Estimated by a model fitted to DFT

With ML-predicted r2SCAN+rVV10, we obtain for cubic YB6(110) on top of cubic ZnAl2S4(110) (remark: this method failed a lab check: work of separation) a work of separation W_sep of 1.19 J/m^2. With ML-predicted r2SCAN+rVV10, we obtain for cubic Yb(111) on top of rhombohedral CaCN2(11-20) (remark: this method failed a lab check: work of separation) a work of separation W_sep of 0.98 J/m^2. Calculations on cubic MgPd(111) on top of cubic Fe3O4(111) with ML-predicted r2SCAN+rVV10 yield a work of separation W_sep of 2.11 J/m^2. With ML-predicted r2SCAN+rVV10, we obtain for orthorhombic Sb2Se3(100) on top of tetragonal MnO2(110) a work of separation W_sep of 0.64 J/m^2.